Machine-learning estimates for real and hypothetical materials

With ML-r²SCAN+rVV10, we obtain for Sr2Mg8Sn3Bi8 in P4/mmm an elastic constant (C33) of 69 GPa.
With ML-r2SCAN meta-GGA, we obtain for AgPS in Pnma an elastic constant (C33) of 91 GPa.
With ML-r2SCAN meta-GGA, we obtain for Dy2Cu12B5 in R-3m an elastic constant (C33) of 268 GPa.
Calculations on ScCo2Rh in Cmcm with ML-r2SCAN meta-GGA yield an elastic constant (C33) of 223 GPa.